ML estimates for real and hypothetical materials (not simulated directly).

1. cubic Sc-Al-Zn-Cu compound Sc5Al3Zn2Cu30 in Pm-3, No. 200: ML-r2SCAN predicted bandgap 0.00 eV
2. orthorhombic OsOF in Pmmn, No. 59: ML-r2SCAN predicted bandgap 0.00 eV
3. orthorhombic CeSI (cerium sulfide iodide) in Pbca, No. 61: ML-r²SCAN+rVV10 predicted bandgap 0.82 eV
4. monoclinic C11H8HgI3As3O in C2/m, No. 12: ML-r²SCAN+rVV10 predicted bandgap 1.92 eV
5. monoclinic C8H5FN2O2 in P21/c, No. 14: ML-r²SCAN+rVV10 predicted bandgap 2.55 eV
6. cubic TbBa2SbO6 in Fm-3m, No. 225: ML-r2SCAN (remark: 4f levels left out) predicted bandgap 4.79 eV
7. tetragonal ordered Zn0.875Hg0.125Te0.5S0.5 in P-4m2, No. 115: ML-r²SCAN+rVV10 predicted bandgap 1.16 eV
8. tetragonal Mn7GeO12 in I41/acd, No. 142: ML-r²SCAN+U predicted bandgap 0.31 eV
9. triclinic ordered Sc1.5In1.5NO3F8 in P-1, No. 2: ML-r2SCAN predicted bandgap 4.22 eV
10. rhombohedral Y10InGe2Bi9 in R3m, No. 160: ML-r²SCAN+rVV10 predicted bandgap 0.00 eV
11. tetragonal TiMoSi2 (titanium molybdenum silicide) in P4/mbm, No. 127: ML-r2SCAN predicted bandgap 0.00 eV
12. orthorhombic La4In3Si (lanthanum indium silicide) in Pmm2, No. 25: ML-r2SCAN predicted bandgap 0.00 eV
13. orthorhombic Pb2SBr2 in Cmcm, No. 63: ML-r²SCAN+rVV10 predicted bandgap 2.01 eV
14. Cu11Ge18H22Br3O3 in P21/c: ML-r²SCAN+rVV10 predicted bandgap 0.46 eV
15. orthorhombic Er-Pt-Au compound Er2PtAu in Pmc21, No. 26: ML-r2SCAN (remark: 4f levels left out) predicted bandgap 0.00 eV
16. triclinic Ba2Y2Ga4O11 in P-1, No. 2: ML-r2SCAN predicted bandgap 3.95 eV